triclinic F5 H5 S20 [P-1] by ML-r2SCAN+rVV10 => CBM effective mass 1.35 m_e
LaHf3SeF13 [Amm2] by ML-r2SCAN => CBM effective mass 7.5 m_e
orthorhombic Ag1 Bi2 In1 Te5 [Cmc2_1] by ML-r2SCAN+rVV10 => CBM effective mass 0.270 m_e
monoclinic Br6 Rb3 Ti1 [P2_1/c] by ML-r2SCAN+U => CBM effective mass 13.7 m_e
monoclinic Cl9 Li2 Nb3 [C2/m] by ML-r2SCAN+rVV10 => CBM effective mass 12.9 m_e
tetragonal Br8 Mg1 Np1 Rb2 [P4/mmm] by ML-r2SCAN+rVV10 => CBM effective mass 13.5 m_e
Rb2BiClO6 [Fm-3m] by ML-r2SCAN => CBM effective mass 0.37 m_e
rhombohedral Br8 Mn1 Rb3 Tl3 [R-3m] by ML-r2SCAN+U+rVV10 => CBM effective mass 0.58 m_e
triclinic Al1 Mn1 S5 Sr2 [P1] by ML-r2SCAN => CBM effective mass 2.52 m_e
tetragonal Be1 H5 K1 Rb2 [I4/mcm] by ML-r2SCAN => CBM effective mass 0.76 m_e
NaGaP2S6 [C2] by ML-r2SCAN+rVV10 => CBM effective mass 0.50 m_e
tetragonal Ca14 Cs7 P15 Rb7 Sb1 [P4mm] by ML-r2SCAN+rVV10 => CBM effective mass 0.77 m_e
tetragonal Ac1 Pa1 S4 [P4/mmm] by ML-r2SCAN+rVV10 => CBM effective mass 2.16 m_e
triclinic As1 F16 H4 Mg1 Ta1 [P1] by ML-r2SCAN+rVV10 => CBM effective mass 20.7 m_e
tetragonal Hf2 N3 Na1 O12 [P4_32_12] by ML-r2SCAN => CBM effective mass 7.9 m_e
rhombohedral Al1 O4 Si1 [R3] by ML-r2SCAN+U => CBM effective mass 6.5 m_e